- BaBeF4 (Cmc21), (110) surface, from the bulk band edges: ML-HSE06 hybrid DFT E_vac − E_CBM -0.40 eV